Surrogate-model predictions

Sc at a site normally held by Hf with the Ba_Hf substitutional defect as its nearest neighbour in ferroelectric orthorhombic HfO2 was studied in ML-predicted HSE06, where its pair binding energy at total charge 0 equals 0.78 eV.
Zn on Al's site next to interstitial vanadium (V, which isn't a vacancy) in wurtzite AlN (space group P63mc) was studied in surrogate hybrid DFT (HSE06), where its pairing energy (Fermi energy at the valence band edge, positive = bound) equals 1.24 eV.